Estimates, from a fitted model

# ML-estimated temperature of fusion [K]; ML-estimated ΔH_f [eV per atom]
LuB₁₅O₂₄ is 1117 -2.77
CoCuAg2F7 (Imma) is 818 -1.73
PtSe₂Cl₆ is 463 -0.46
C₁₆H₁₈B₄O₄ (P1̄, no. 2) is 456 -0.34
Rb₃SmHgCl₈ is 835 -2.05
NdCu₉Si₄ is 1395 -0.27
DyGeOs is 2069 -0.66
EuCd₃ is 974 -0.32
NbPd2 is 1915 -0.37
Ag₂SiS₃ is 1025 -0.49
Sn₄Cs₂O₉ is 1698 -1.97
ZrBe2GeN4 is 2023 -1.10
LaPt₈Si₃ is 1821 -0.81
CsO₃ is 573 -0.68
SiN is 1840 -1.19
Rh2OAl is 1880 -1.35
Ge₉O₁₇ is 1484 -1.95
SmAu4Tl2 (I4/mmm) is 1064 -0.40
MoF₂ is 1063 -2.21
Ni₃Sb₂O₈ is 1874 -1.49
AlH9C3 is 304 -0.14
LiSbPd is 1133 -0.62
SbO₄ (C2/c, no. 15) is 747 -0.69
Al₄SiO₈ (C2/m, no. 12) is 2082 -3.38